Surrogate-model predictions

[estimated HSE06] diamond cubic Si [Fd-3m], Pt on Si's site next to interstitial Cr (remark: shallow levels aren't counted): (+/0) level relative to the valence band maximum = 0.36 eV
[estimated HSE06] 3C-SiC [F-43m], Bi on C's site next to C on Si's site (remark: shallow levels aren't counted): (2+/+) level relative to the valence band maximum = 0.43 eV
[estimated HSE06] monoclinic ZrO2 [P21/c], Sc on Zr's site next to interstitial O (remark: shallow levels aren't counted): (0/-) level relative to the valence band maximum = 1.3 eV
[surrogate HSE06] monoclinic HfO2 [P21/c], Sr on Hf's site next to interstitial Ni (remark: shallow levels aren't counted): (-/2-) level relative to the valence band maximum = 3.76 eV
[ML-predicted HSE06] beta-Ga2O3 [C2/m], Na on Ga's site next to Ti on Ga's site (remark: shallow levels aren't counted): (2+/+) level relative to the valence band maximum = 0.25 eV
[ML-predicted HSE06] hafnium zirconium oxide HfZrO₄ [Pc], vacancy–As complex (Va_{O}–As_{O}), ordered mixed crystal (remark: shallow levels aren't counted): (3+/+) level relative to the valence band maximum = 2.24 eV